Estimates, from a fitted model

For each compound: ML-estimated elastic constant C12 [gigapascals]; ML-estimated shear modulus μ [GPa]; ML-estimated bulk modulus [GPa]; ML-estimated Young's modulus [GPa]; ML-estimated Debye temperature [K]
IIn<sub>2</sub>LiSe<sub>3</sub> 15.7, 12, 24, 31.2, 175
Hf<sub>4</sub>Ta<sub>7</sub>V [#164] 102, 47, 140, 124, 193
AgBiBr<sub>6</sub>Rb<sub>2</sub> [#225] 18.3, 8, 24, 21.7, 138
Mg<sub>0.95</sub>Pb<sub>0.05</sub> 23.3, 19, 37, 49.1, 342
rubidium hexafluorophosphate [#205] 8.6, 7.0, 13, 16.7, 198
Al7Ir2 101, 78, 140, 199, 399